Values estimated by a neural network for real and hypothetical materials (not simulated directly).

Q: What does ML-r2SCAN meta-GGA give for C6FeN6Pt2 (P2_1) (300 K)?
A: The monoisotopic lattice thermal conductivity is 2.81 W/m-K.

Task: estimate the ML-r2SCAN meta-GGA result for In2Mg2Te5 (P-3m1).
Answer: κ_L (avg., isotopically pure, 300 K, r2SCAN-BTE) 1.66 W/m-K

Task: estimate the ML-r2SCAN meta-GGA result for Ga2O9Sc4 (P2_1/c) (300 K).
Answer: monoisotopic lattice thermal conductivity 4.2 W/m-K

Task: estimate the ML-r2SCAN+rVV10 result for LaBiHf2O7 (Cc) (temperature: 300).
Answer: κ_L (avg., isotopically pure, 300 K, r2SCAN-BTE) 1.19 W/m-K

Task: estimate the ML-r2SCAN meta-GGA result for AsO12Sb3Sr2 (Cm).
Answer: κ_L (avg., isotopically pure, 300 K, r2SCAN-BTE) 3.09 W/m-K

Q: What does ML-r2SCAN+U give for KNiO4V (C2/m) (300 K)?
A: The monoisotopic lattice thermal conductivity is 2.67 W/m-K.

Q: What does ML-r2SCAN+U+rVV10 give for Co2F2O7Ti2 (P-1) (300 K)?
A: The monoisotopic lattice thermal conductivity is 8.8 W/m-K.

Q: What does ML-r2SCAN meta-GGA give for O10Sn2Zn4 (Imm2)?
A: The κ_L (avg., isotopically pure, 300 K, r2SCAN-BTE) is 2.58 W/m-K.

Task: estimate the ML-r2SCAN meta-GGA result for LaSeBr (P63/mmc).
Answer: κ_L (avg., isotopically pure, 300 K, r2SCAN-BTE) 2.29 W/m-K

Task: estimate the ML-r2SCAN meta-GGA result for Li2S (Pnma) (at 300 K).
Answer: monoisotopic lattice thermal conductivity 1.98 W/m-K

Q: What does ML-r2SCAN meta-GGA give for Na2UBe4Sn2As2S7 (C2/m)?
A: The κ_L (avg., isotopically pure, 300 K, r2SCAN-BTE) is 2.18 W/m-K.

Q: What does ML-r2SCAN meta-GGA give for DyN2STa (P3m1) (300 K)?
A: The monoisotopic lattice thermal conductivity is 12.0 W/m-K.

Task: estimate the ML-r2SCAN meta-GGA result for Cd2O18RaSn3W3 (Pnma) (temperature: 300).
Answer: κ_L (avg., isotopically pure, 300 K, r2SCAN-BTE) 2.19 W/m-K

Task: estimate the ML-r2SCAN meta-GGA result for AsBiO6Ra (P312) (300 K).
Answer: monoisotopic lattice thermal conductivity 4.4 W/m-K

Task: estimate the ML-r2SCAN+U result for BFe4La3O12 (Pm) (300 K).
Answer: monoisotopic lattice thermal conductivity 3.6 W/m-K

Q: What does ML-r2SCAN+rVV10 give for S3Se2Sr6Te (P3m1) (300 K)?
A: The monoisotopic lattice thermal conductivity is 4.5 W/m-K.

Q: What does ML-r2SCAN meta-GGA give for Ag3NbS4 (P32)?
A: The κ_L (avg., isotopically pure, 300 K, r2SCAN-BTE) is 0.45 W/m-K.

Task: estimate the ML-r2SCAN meta-GGA result for AlFeMoO6 (P-3m1) (300 K).
Answer: monoisotopic lattice thermal conductivity 7.1 W/m-K

Task: estimate the ML-r2SCAN meta-GGA result for Cs2O6RbSc3 (Pmma).
Answer: κ_L (avg., isotopically pure, 300 K, r2SCAN-BTE) 3.6 W/m-K

Q: What does ML-r2SCAN meta-GGA give for BGaO3 (R-3c) (temperature: 300)?
A: The κ_L (avg., isotopically pure, 300 K, r2SCAN-BTE) is 17.7 W/m-K.

Task: estimate the ML-r2SCAN meta-GGA result for LaCuI4 (P4/nbm) (temperature: 300).
Answer: κ_L (avg., isotopically pure, 300 K, r2SCAN-BTE) 0.74 W/m-K

Q: What does ML-r2SCAN+U give for CoMnO5Y (C2/c) (300 K)?
A: The monoisotopic lattice thermal conductivity is 6.0 W/m-K.

Task: estimate the ML-r2SCAN meta-GGA result for Al2CdS4 (Imma) (300 K).
Answer: monoisotopic lattice thermal conductivity 6.9 W/m-K

Task: estimate the ML-r2SCAN meta-GGA result for In4GeO8 (Pnma) (at 300 K).
Answer: monoisotopic lattice thermal conductivity 5.5 W/m-K

Q: What does ML-r2SCAN+rVV10 give for SrTe2Tl2 (P-3m1) (temperature: 300)?
A: The κ_L (avg., isotopically pure, 300 K, r2SCAN-BTE) is 1.01 W/m-K.

Task: estimate the ML-r2SCAN meta-GGA result for HgLu2O4 (Fd-3m) (300 K).
Answer: monoisotopic lattice thermal conductivity 3.6 W/m-K

Q: What does ML-r2SCAN meta-GGA give for CuHgLiS4Si (I-4)?
A: The κ_L (avg., isotopically pure, 300 K, r2SCAN-BTE) is 1.70 W/m-K.

Q: What does ML-r2SCAN+rVV10 give for BCa2O5SbSr3 (C2)?
A: The κ_L (avg., isotopically pure, 300 K, r2SCAN-BTE) is 2.01 W/m-K.

Task: estimate the ML-r2SCAN meta-GGA result for Ba2HgS4Zn (C2/c).
Answer: κ_L (avg., isotopically pure, 300 K, r2SCAN-BTE) 0.69 W/m-K

Q: What does ML-r2SCAN meta-GGA give for LiS3ScTl (Cmcm) (300 K)?
A: The monoisotopic lattice thermal conductivity is 1.34 W/m-K.

Q: What does ML-r2SCAN meta-GGA give for Ra2ZnO3 (P-3m1)?
A: The κ_L (avg., isotopically pure, 300 K, r2SCAN-BTE) is 1.65 W/m-K.

Task: estimate the ML-r2SCAN meta-GGA result for BaO6Te2Zn (P2_1/c) (300 K).
Answer: monoisotopic lattice thermal conductivity 0.83 W/m-K